Task: estimate the ML-r²SCAN+SOC result for K<sub>2</sub>BiF<sub>5</sub> (potassium pentafluorobismuthate(III)) (Pnma, orthorhombic).
Answer: CB spin splitting 0.0 meV